- ZrOs2 on AlGaN2(0001): ML-r2SCAN with HSE06 band edges (remark: this method failed a lab check) barrier height Φ_Bn 1.02 eV
- interface between AgZn and Ge(111): ML-r2SCAN with HSE06 band edges (remark: this method failed a lab check) barrier height Φ_Bn 0.68 eV
- interface between AuZn and ZnO(0001): ML-r2SCAN with HSE06 band edges (remark: this method failed a lab check) barrier height Φ_Bn -0.06 eV
- YRh5 on β-Ga2O3(001): ML-r2SCAN with HSE06 band edges (remark: this method failed a lab check) barrier height Φ_Bn 0.35 eV
- interface between ScPd and InGaP2(001): ML-r2SCAN with HSE06 band edges (remark: this method failed a lab check) barrier height Φ_Bn 0.57 eV
- interface between Lu5Si3 and ZnS(001): ML-r2SCAN with HSE06 band edges (remark: this method failed a lab check) barrier height Φ_Bn 0.76 eV
- interface between TiPt8 and O-terminated diamond(110): ML-r2SCAN with HSE06 band edges (remark: this method failed a lab check) barrier height Φ_Bn 3.48 eV
- interface between ZrB12 and Si(001): ML-r2SCAN with HSE06 band edges (remark: this method failed a lab check) barrier height Φ_Bn 0.36 eV
- ZrVSi on Si(001), with segregated Sb: ML-r2SCAN with HSE06 band edges (remark: this method failed a lab check) barrier height Φ_Bn 0.28 eV
- Ir2Si on diamond(111): ML-r2SCAN with HSE06 band edges (remark: this method failed a lab check) barrier height Φ_Bn 4.60 eV
- TiFe on GaN(000-1): ML-r2SCAN with HSE06 band edges (remark: this method failed a lab check) barrier height Φ_Bn 0.75 eV
- interface between PdGa and AlGaN2(0001): ML-r2SCAN with HSE06 band edges (remark: this method failed a lab check) barrier height Φ_Bn 1.92 eV
- interface between La4Rh3 and 4H-SiC(000-1): ML-r2SCAN with HSE06 band edges (remark: this method failed a lab check) barrier height Φ_Bn 1.87 eV
- interface between LaRu2 and CdTe(110): ML-r2SCAN with HSE06 band edges (remark: this method failed a lab check) barrier height Φ_Bn -0.21 eV
- interface between Y3Si5 and 3C-SiC(001): ML-r2SCAN with HSE06 band edges (remark: this method failed a lab check) barrier height Φ_Bn 0.22 eV
- interface between MgIr2 and Cd2SeTe(001): ML-r2SCAN with HSE06 band edges (remark: this method failed a lab check) barrier height Φ_Bn -0.08 eV
- interface between ZrAl3 and InGaP2(001): ML-r2SCAN with HSE06 band edges (remark: this method failed a lab check) barrier height Φ_Bn 0.67 eV
- interface between Pd3Pb and ZnSe(001): ML-r2SCAN with HSE06 band edges (remark: this method failed a lab check) barrier height Φ_Bn 1.22 eV
- interface between ScPd and AlGaN2(10-10): ML-r2SCAN with HSE06 band edges (remark: this method failed a lab check) barrier height Φ_Bn 1.51 eV
- WB2 on 3C-SiC(001): ML-r2SCAN with HSE06 band edges (remark: this method failed a lab check) barrier height Φ_Bn 0.58 eV
- interface between RhBi2 and GaN(10-10): ML-r2SCAN with HSE06 band edges (remark: this method failed a lab check) barrier height Φ_Bn 1.33 eV
- YSe on α-Ga2O3(0001): ML-r2SCAN with HSE06 band edges (remark: this method failed a lab check) barrier height Φ_Bn 0.27 eV
- Au3Cu on ZnO(000-1): ML-r2SCAN with HSE06 band edges (remark: this method failed a lab check) barrier height Φ_Bn 0.94 eV
- interface between LaTe and Si(111): ML-r2SCAN with HSE06 band edges (remark: this method failed a lab check) barrier height Φ_Bn 0.52 eV
- interface between LaZn5 and GaN(000-1): ML-r2SCAN with HSE06 band edges (remark: this method failed a lab check) barrier height Φ_Bn 1.13 eV
- interface between ScGa2 and Ge(110): ML-r2SCAN with HSE06 band edges (remark: this method failed a lab check) barrier height Φ_Bn 0.42 eV
- interface between ScSb and GaN(000-1): ML-r2SCAN with HSE06 band edges (remark: this method failed a lab check) barrier height Φ_Bn 0.30 eV
- interface between ScSe and InP(110): ML-r2SCAN with HSE06 band edges (remark: this method failed a lab check) barrier height Φ_Bn 0.28 eV
- interface between TiPt3 and 4H-SiC(0001): ML-r2SCAN with HSE06 band edges (remark: this method failed a lab check) barrier height Φ_Bn 1.88 eV
- Nb3In on Ge(111): ML-r2SCAN with HSE06 band edges (remark: this method failed a lab check) barrier height Φ_Bn 0.50 eV
- interface between NbSi2 and ZnO(000-1): ML-r2SCAN with HSE06 band edges (remark: this method failed a lab check) barrier height Φ_Bn 0.03 eV
- NbAl3 on Si(111), with segregated Ga: ML-r2SCAN with HSE06 band edges (remark: this method failed a lab check) barrier height Φ_Bn 0.60 eV